Surrogate-model predictions

crystal & symmetry & system & theory & remark & result \\
\hline
alpha-quartz SiO$_2$ & - & interstitial nitrogen atom neighboring an interstitial chromium atom & surrogate HSE & - & binding energy (positive if they attract) (Fermi level at the valence band's top) -2.29 eV \\
ZnTe & - & niobium substituting for zinc neighboring nitrogen substituting for tellurium & estimated HSE & - & binding energy (positive if they attract) (Fermi level at the conduction band's bottom) 0.05 eV \\
monoclinic ZrHfO$_4$ & Pc & scandium substituting for zirconium neighboring oxygen on the zirconium site, ordered alloy structure & ML-estimated HSE & shallow levels aren't counted & transition level above valence band (-1/-2) 3.25 eV \\
Si & - & interstitial iron atom neighboring an interstitial fluorine atom & ML-estimated HSE & shallow levels aren't counted & transition level above valence band (+1/0) 0.33 eV \\
GaN & - & scandium substituting for gallium neighboring calcium substituting for gallium & ML-predicted HSE & - & binding energy (positive if they attract) (Ca_Ga(-1) + Sc_Ga(0) → Ca_Ga–Sc_Ga(-1)) 0 eV \\
AlN & - & interstitial oxygen atom neighboring magnesium substituting for aluminum & estimated HSE & - & binding energy (positive if they attract) (Mg_Al(-1) + O_i(0) → Mg_Al–O_i(-1)) 0.4 eV \\
4H-SiC & P6$_3$mc & calcium interstitial migration, +2 charge state & estimated r²SCAN & - & migration barrier 2.44 eV \\
zircon (ZrSiO$_4$) & - & fluorine substituting for oxygen neighboring carbon substituting for silicon & ML-HSE & - & binding energy (positive if they attract) (C_Si(0) + F_O(-1) → C_Si–F_O(-1)) 1.62 eV \\
monoclinic HfO2 & P21/c & vacancy of O next to interstitial Cr & ML-HSE & - & binding energy (positive if they attract) (Fermi level at the host's own trapped hole's level) -1.37 eV \\
GaAs & - & lithium substituting for gallium neighboring beryllium substituting for gallium & ML-estimated HSE & - & binding energy (positive if they attract) (between neutral defects) 0.18 eV \\
CuAu-type GaInAs$_2$ & - & zinc substituting for indium neighboring copper substituting for gallium, ordered alloy structure & ML-estimated HSE & - & binding energy (positive if they attract) (between neutral defects) 0.13 eV \\
orthorhombic Si$_2$N$_2$O & Cmc2$_1$ & tin substituting for silicon neighboring nitrogen on the oxygen site & ML-predicted HSE & - & binding energy (positive if they attract) (Fermi level at the conduction band's bottom) -1.12 eV \\
hexagonal La2O3 & P-3m1 & N on O's site next to interstitial Cl & estimated HSE & shallow levels aren't counted & transition level above valence band (+2/+1) 2.05 eV \\
beta-Si$_3$N$_4$ & - & phosphorus substituting for nitrogen neighboring carbon substituting for nitrogen & ML-estimated HSE & - & binding energy (positive if they attract) (between neutral defects) 0.4 eV \\
orthorhombic NiSi & Pnma & lanthanum–vacancy pair moving on the nickel sublattice & surrogate r²SCAN & - & migration barrier 2.65 eV \\
zinc-blende InP & F-43m & interstitial Cr next to interstitial Li & estimated HSE & - & binding energy (positive if they attract) (between neutral defects) 0.26 eV \\
2H-MoS$_2$ & - & molybdenum on the sulfur site neighboring iodine substituting for sulfur & ML-HSE & - & binding energy (positive if they attract) (I_S(+1) + Mo_S(0) → I_S–Mo_S(+1)) -0.02 eV \\
cubic diamond (C) & - & interstitial manganese atom neighboring a silicon substitutional & ML-predicted HSE & shallow levels aren't counted & transition level above valence band (+2/+1) 1.77 eV \\
α-Al$_2$O$_3$ & R$\bar{3}$c & interstitial lithium atom neighboring sodium substituting for aluminum & surrogate HSE & shallow levels aren't counted & transition level above valence band (+1/0) 0.9 eV \\
bixbyite In$_2$O$_3$ & Ia$\bar{3}$ & interstitial iron atom neighboring molybdenum substituting for indium & ML-HSE & - & binding energy (positive if they attract) (Mo_In(+2) + Fe_i(+2) → Mo_In–Fe_i(+4)) -1.33 eV \\
hexagonal BN & - & zinc substituting for boron neighboring nitrogen on the boron site & estimated HSE & shallow levels aren't counted & transition level above valence band (+1/0) 1.55 eV \\
wurtzite ZnO & P63mc & Hf on Zn's site next to Si on Zn's site & surrogate HSE & - & binding energy (positive if they attract) (Hf_Zn(+2) + Si_Zn(+2) + e⁻ → Hf_Zn–Si_Zn(+3)) -1.28 eV \\
ceria (CeO$_2$) & Fm$\bar{3}$m & tellurium substituting for oxygen neighboring calcium substituting for cerium & ML-HSE & - & binding energy (positive if they attract) (Ca_Ce(-2) + Te_O(+2) → Ca_Ce–Te_O(0)) 1.61 eV \\
monoclinic Ga$_2$O$_3$ & - & oxygen self-interstitial neighboring an interstitial potassium atom & ML-predicted HSE & - & binding energy (positive if they attract) (Fermi level at the conduction band's bottom) 1.57 eV \\